Machine-learning estimates, not calculations

compound, functional, remark, work of separation [J/m²]
Ti(10-10)/TaMoN(001) stack, surrogate r2SCAN+rVV10, -, 3.59
F-43m GaP(110) on R-3m CaCN2(11-20), surrogate r2SCAN+rVV10, -, 0.77
HfS₃(001)/PbS(110) stack, surrogate r2SCAN+rVV10, -, 0.33
Ti₅Al₂C₃(0001)/TlErS₂(0001) stack, surrogate r2SCAN+rVV10, this method failed a lab check: work of separation, 1.53